Estimated by a model fitted to DFT

We ran surrogate r²SCAN+rVV10 on the AlF$_{3}$(11$\bar{2}$0)/Pt(001) interface (remark: this method failed a lab check: a work of adhesion's change between two substrates) and found that its work of separation is 0.28 J/m².
When a cubic YSb(100)/hexagonal Y$_{5}$Ge$_{3}$(10$\bar{1}$0) stack is calculated with surrogate r²SCAN+rVV10, the work of separation is 1.51 J/m².
When a cubic Mo$_{3}$Ge(100)/orthorhombic Ca$_{3}$VN$_{3}$(100) stack is calculated with surrogate r²SCAN+rVV10 (remark: this method failed a lab check: work of separation), the work of separation is 1.85 J/m².
When a cubic CoSi$_{2}$(110)/tetragonal Ag$_{2}$ZnSnS$_{4}$(001) stack is calculated with surrogate r²SCAN+rVV10 (remark: this method failed a lab check: work of separation), the work of separation is 0.96 J/m².
When a cubic Mo$_{3}$Ga(111)/orthorhombic VB(111) stack is calculated with surrogate r²SCAN+rVV10, the work of separation is 4.64 J/m².
When a cubic NiAl(110)/orthorhombic PtSi(101) stack is calculated with surrogate r²SCAN+rVV10, the work of separation is 2.96 J/m².
We ran surrogate r²SCAN+rVV10 on a rhombohedral SrSn$_{2}$As$_{2}$(0001)/cubic YB$_{6}$(111) stack and found that its work of separation is 0.56 J/m².
When I-42m V3S(110) on I4/mcm Zr2Si(001) is calculated with surrogate r²SCAN+rVV10, the work of separation is 3.4 J/m².
When a cubic Th(110)/cubic AlAs(110) stack is calculated with surrogate r²SCAN+rVV10 (remark: this method failed a lab check: work of separation), the work of separation is 1.95 J/m².
We ran surrogate r²SCAN+rVV10 on P42/mnm MoO2(101) on P21/c Sr2B2O5(101) (remark: this method failed a lab check: work of separation) and found that its work of separation is 1.1 J/m².
When a hexagonal YCu$_{5}$(0001)/SiC(110) (F$\bar{4}$3m) stack is calculated with surrogate r²SCAN+rVV10 (remark: this method failed a lab check: work of separation), the work of separation is 3.29 J/m².
We ran surrogate r²SCAN+rVV10 on a cubic PtAl(110)/cubic BN(110) stack (remark: this method failed a lab check: work of separation) and found that its work of separation is 1.56 J/m².
We ran surrogate r²SCAN+rVV10 on Pnma SrZnO2(001) on Fd-3m C(111) and found that its work of separation is 3.14 J/m².
When Pm-3m LuPd(110) on C2/m CuAl(001) is calculated with surrogate r²SCAN+rVV10, the work of separation is 2.65 J/m².
We ran surrogate r²SCAN+rVV10 on Cmcm ScGe2(010) on Fm-3m TiC(100) and found that its work of separation is 2.06 J/m².
When the KMgF$_{3}$(110)/Al(111) interface is calculated with surrogate r²SCAN+rVV10 (remark: this method failed a lab check: a work of adhesion's change between two substrates), the work of separation is 0.5 J/m².